Surrogate-model predictions for known or invented materials

At the ML-r²SCAN+rVV10 with HSE06 band edges level, the RbSmSe$_2$(10$\bar{1}$4)/BaMg$_2$P$_2$(0001) heterojunction (remark: 4f levels left out) shows a valence offset (film less substrate) of -0.75 eV.

At the ML-r²SCAN+rVV10 with HSE06 band edges level, the Rb$_2$O(110)/PbSe(100) heterojunction shows a valence offset (film less substrate) of -0.75 eV.

According to ML-r²SCAN+rVV10 with HSE06 band edges, the Li$_2$S(110)/BaGeF$_6$(10$\bar{1}$0) heterojunction has a valence offset (film less substrate) of 5.20 eV.

At the ML-r²SCAN+rVV10 with HSE06 band edges level, the SrF$_2$(111)/AlN(10$\bar{1}$0) heterojunction, coincidence cell 3 shows a valence offset (film less substrate) of -4.08 eV.

According to ML-r²SCAN+rVV10 with HSE06 band edges, R-3m Bi2Se3(0001) on R-3m LaCuO2(01-12), fit 2 has a valence offset (film less substrate) of -0.03 eV.

At the ML-r²SCAN+rVV10 with HSE06 band edges level, the rhombohedral GeTe(11$\bar{2}$0)/TlCl(110) heterojunction, coincidence cell 3 shows a valence offset (film less substrate) of 1.71 eV.

At the ML-r²SCAN+rVV10 with HSE06 band edges level, the AgInTe$_2$(001)/CdCN$_2$(01$\bar{1}$2) heterojunction shows a valence offset (film less substrate) of 0.47 eV.

According to ML-r²SCAN+rVV10 with HSE06 band edges, the MgTe$_2$(110)/FeSi(110) heterojunction has a valence offset (film less substrate) of -0.27 eV.

At the ML-r²SCAN+rVV10 with HSE06 band edges level, R-3c Fe2O3(0001) on P-4m2 CdZnTe2(100) [zincblende (110)] shows a valence offset (film less substrate) of -1.40 eV.

According to ML-r²SCAN+rVV10 with HSE06 band edges, the MgO(100)/As$_2$Te$_3$(001) heterojunction has a valence offset (film less substrate) of -1.60 eV.

According to ML-r²SCAN+rVV10 with HSE06 band edges, the Bi$_2$Te$_3$(0001)/hexagonal Si$_3$N$_4$(10$\bar{1}$0) heterojunction, coincidence cell 2 has a valence offset (film less substrate) of 1.15 eV.

At the ML-r²SCAN+rVV10 with HSE06 band edges level, the LiF(100)/AuI(001) heterojunction, coincidence cell 2 shows a valence offset (film less substrate) of -4.37 eV.

According to ML-r²SCAN+rVV10 with HSE06 band edges, the cubic SrZrO$_3$(110)/MoO$_3$(100) heterojunction has a valence offset (film less substrate) of 2.05 eV.

At the ML-r²SCAN+rVV10 with HSE06 band edges level, the tetragonal PbTiO$_3$(100)/K$_2$SO$_4$(100) heterojunction, coincidence cell 3 shows a valence offset (film less substrate) of 2.22 eV.

According to ML-r²SCAN+rVV10 with HSE06 band edges, P21/c La2SiO5(010) on I4/mmm Ba2PbO4(001) has a valence offset (film less substrate) of -0.56 eV.

According to ML-r²SCAN+rVV10 with HSE06 band edges, F-43m ScAuSn(100) on P63/mmc MoS2(0001) has a valence offset (film less substrate) of 1.10 eV.

According to ML-r²SCAN+rVV10 with HSE06 band edges, the YPtSb(100)/Cu$_3$NbSe$_4$(100) heterojunction has a valence offset (film less substrate) of 1.96 eV.

At the ML-r²SCAN+rVV10 with HSE06 band edges level, the CaMg$_2$As$_2$(0001)/rhombohedral BaTiO$_3$(11$\bar{2}$0) heterojunction shows a valence offset (film less substrate) of 3.38 eV.

At the ML-r²SCAN+rVV10 with HSE06 band edges level, the Ba$_2$SnO$_4$(001)/Cu$_2$CdGeTe$_4$(001) heterojunction shows a valence offset (film less substrate) of -1.95 eV.

At the ML-r²SCAN+rVV10 with HSE06 band edges level, P63/mmc InSe(0001) on Pn-3m SiC2N4(100) shows a valence offset (film less substrate) of 1.54 eV.

At the ML-r²SCAN+rVV10 with HSE06 band edges level, the NdN(100)/SrV$_2$O$_6$(100) heterojunction (remark: 4f levels left out) shows a valence offset (film less substrate) of 3.36 eV.

At the ML-r²SCAN+rVV10 with HSE06 band edges level, the CaF$_2$(111)/AuI(001) heterojunction shows a valence offset (film less substrate) of -4.39 eV.

According to ML-r²SCAN+rVV10 with HSE06 band edges, Pm-3m Sr3BiN(110) on P-3m1 Cs2PtC2(10-10) has a valence offset (film less substrate) of 1.14 eV.

At the ML-r²SCAN+rVV10 with HSE06 band edges level, the cubic ZnS(110)/FeF$_2$(001) heterojunction shows a valence offset (film less substrate) of -0.61 eV.